Calculated results with some random noise added

crystal & space group & system & theory & remark & result \\
\hline
Hf0.5Zr0.5O2 in hafnia's polar orthorhombic form, with Hf and Zr in alternate (001) planes & - & 1NN complex of an empty O lattice site with the Al_Zr substitutional defect & approximate HSE06 & - & binding energy (positive if they attract) (Al_Zr(-1) + v_O(+1) → Al_Zr–v_O(0)) 0.51 eV \\
monoclinic ZrO2 & - & single H interstitial adjacent to one F atom in an interstitial position & approximate HSE06 & F_i–H_i can rearrange into a lower defect; F_i can rearrange into a lower defect & binding energy (positive if they attract) (F_i(-1) + H_i(-1) → F_i–H_i(-2)) 0.03 eV \\
bixbyite In2O3 & - & substitutional Ge on the In sublattice paired with Ge at an In site & approximate HSE06 & - & neutral-state association energy -0.68 eV \\
alpha-quartz SiO2 & P3221 & Ga in place of one Si atom paired with interstitial K & approximate HSE06 & - & binding energy of the +1 complex 0.68 eV \\
beta-Ga2O3 & - & Zr on the Ga site beside a Zn atom occupying a Ga site & approximate HSE06 & - & pair binding energy at total charge 0 0.75 eV \\
α-Al2O3 & - & one H atom in an interstitial position next to Hf on the Al sublattice & approximate HSE06 & - & binding energy for Hf_Al(+1) + H_i(-1) → Hf_Al–H_i(0) 2.38 eV \\
rock-salt MgO & - & substitutional Sc on the Mg sublattice next to a missing O atom & approximate HSE06 & - & reaction energy gain for Sc_Mg(+1) + v_O(+2) → Sc_Mg–v_O(+3) -1.58 eV \\
2H-AlN & - & Zr at an Al site next to an extra, interstitial N atom & approximate HSE06 & - & reaction energy gain for Zr_Al(-1) + N_i(-1) → Zr_Al–N_i(-2) 2.75 eV \\
silicon & - & nearest-neighbour pair of the C-on-Si substitution and a single Li interstitial & approximate HSE06 & - & binding energy at E_F = mid-gap -0.17 eV \\
fluorite CaF2 & - & F interstitial directly beside a single Na atom replacing Ca & approximate HSE06 & the host may rearrange around F_i(+1) & complex binding energy for total charge +1 0.68 eV \\
monoclinic HfO2 & - & one Y atom in place of a host Hf atom with substitutional N on the O site as its nearest neighbour & approximate HSE06 & the host may rearrange around N_O–Y_Hf(+5); N_O–Y_Hf(+5) may not be converged; the host may rearrange around N_O(+6); N_O(+6) may not be converged; the host may rearrange around Y_Hf(+1) & equilibrium binding energy at the host's own trapped hole's level 1.04 eV \\
zinc-blende SiGe & - & 1NN complex of a vacancy left by a missing Si atom with the V_Si defect, an ordered alloy & approximate HSE06 & v_Si–v_Si(0) can rearrange into a lower defect; v_Si–v_Si can rearrange into a lower defect & neutral-state association energy 1.07 eV \\
rutile GeO2 & - & substitutional Al on the Ge site with F on the O sublattice as its nearest neighbour & approximate HSE06 & - & Fermi-level-dependent binding energy at the valence band's top 0.45 eV \\
wurtzite GaN & - & nearest-neighbour pair of B at a site normally held by Ga and the In-on-Ga substitution & approximate HSE06 & - & neutral-state association energy 0.4 eV \\
beta-Si3N4 & P63/m & Ge on the Si site beside a C_Si substitution & approximate HSE06 & - & complex binding energy for total charge +1 0.02 eV \\
cubic ZnS & - & nearest-neighbour configuration of the Zn monovacancy and the Zn vacancy & approximate HSE06 & v_Zn–v_Zn(0) can rearrange into a lower defect; v_Zn–v_Zn can rearrange into a lower defect & neutral-state association energy 0.89 eV \\